README: all listed values are machine-learned estimates of what the stated method would give and should not be cited as calculations or measurements. Some random noise has been added.

At the surrogate HSE06 level, the association energy (energy released on pairing, with all species neutral) for Zn occupying one Si site adjacent to one Hf atom in place of a host Si atom in Si (Fd-3m) is 0.9 eV.
For a system consisting of the Hf_Ge substitutional defect and one Fe atom in an interstitial position in adjacent positions in the Ge (Fd-3m) lattice, the surrogate HSE06 neutral binding energy (referenced to the two isolated neutral defects, positive if pairing is favoured) is about 1.2 eV.
This section concerns a single W interstitial next to Cr on the Ge sublattice in Ge (Fd-3m), whose binding energy (cost of moving the two defects far apart, all species neutral) in surrogate HSE06 is about 2.9 eV.
Based on surrogate HSE06, the pair stabilization energy (energy saved by combining two neutral defects into a neutral complex) for the first-neighbour pair formed by an extra vanadium atom between lattice sites and one Ru atom in place of a host Si atom in Si is estimated at 2.00 eV.
Surrogate HSE06 neutral binding energy (referenced to the two isolated neutral defects, positive if pairing is favoured) for silicon containing the Al_Si substitutional defect and Na at a site normally held by Si as nearest neighbours: 0.91 eV.
For Ge containing one Co atom in an interstitial position and As substituting for Ge as nearest neighbours (remark: all defects neutral), surrogate HSE06 gives the binding energy as 0.6 eV.
Next is one Na atom in an interstitial position and the Au_Si substitutional defect in adjacent positions in the silicon lattice, where surrogate HSE06 puts the neutral-state binding energy at about 1.4 eV.
For the Zr_Ge substitutional defect adjacent to one Cd atom in place of a host Ge atom in germanium, the pair binding energy (neutral charge states, negative if unbound) at the surrogate HSE06 level of theory is 0.72 eV.
The surrogate HSE06 data give the neutral-state binding energy for Si containing substitutional Ti and one Ti atom in place of a host Si atom as nearest neighbours as 1.95 eV.
The value we adopt for the surrogate HSE06 interstitial detachment energy (cost of moving the added interstitial far from the cluster, all species neutral) of the Be4V cluster in silicon after capturing an extra Au atom between lattice sites is about 4.01 eV.
Based on surrogate HSE06, the interstitial detachment energy (cost of moving the added interstitial far from the cluster, all species neutral) for an extra Li atom between lattice sites held at the vacancy-centred SV cluster in Ge (Fd-3m) is estimated at 2.14 eV.
Within surrogate HSE06, the interstitial binding energy (relative to the existing neutral cluster and a distant neutral interstitial, positive if bound) for C at an interstitial site trapped by a single BV defect in silicon comes to 5.6 eV.
Within surrogate HSE06, the pair binding strength (energy by which the neutral pair lies below its separate neutral constituents) for Fe occupying one Si site and one O atom in an interstitial position in adjacent positions in the SiGe lattice comes to 0.33 eV.
System: a pair of adjacent defects in Si comprising the Pd interstitial and Cd on the Si sublattice; functional: surrogate HSE06; binding energy (cost of moving the two defects far apart, all species neutral): 2.0 eV.
Going by surrogate HSE06, the neutral-state binding energy for Fe on the Ge sublattice with a single Zn atom replacing Ge as its nearest neighbour in SiGe (F-43m) should be about 0.7 eV.
